ordered Cd0.2Zn0.8Se0.8S0.2 (space group Imm2), point defect Sb_Zn by ML-HSE06 (remark: further charges may be stable) → charge-state transition level (+/0) referenced to the VBM 1.92 eV
BeZnSi2P4 (space group I-4), point defect Al_Zn by ML-r2SCAN with HSE06 band edges (remark: further charges may be stable) → charge-state transition level (+/0) referenced to the VBM 1.93 eV
CdZrTi2O7 (cadmium zirconium titanium oxide) (space group C2), point defect Vac_Ti by ML-r2SCAN with HSE06 band edges (remark: further charges may be stable) → charge-state transition level (+/0) referenced to the VBM 1.82 eV
KCdCl2F (space group P1), F vacancy by ML-r2SCAN+rVV10 with HSE06 band edges (remark: further charges may be stable) → charge-state transition level (+/0) referenced to the VBM 3.81 eV
Lu3Hf2Ta3S3O13 (space group P-1), point defect Ta_Lu by ML-HSE06 (remark: further charges may be stable) → charge-state transition level (+/0) referenced to the VBM 2.67 eV
Mg2AsN3 (space group Cmc2_1), point defect Ti_Mg by ML-r2SCAN with HSE06 band edges (remark: further charges may be stable) → charge-state transition level (+/0) referenced to the VBM 3.17 eV
Sr2MgAs2 (strontium magnesium arsenide) (space group Cmc2_1), point defect Pm_Sr by ML-HSE06 (remark: further charges may be stable; 4f levels left out) → charge-state transition level (+/0) referenced to the VBM 1.81 eV
CaAl2Se4 (calcium aluminum selenide) (space group P-3m1), point defect Se_i by ML-r2SCAN with HSE06 band edges (remark: further charges may be stable) → charge-state transition level (+/0) referenced to the VBM 0.60 eV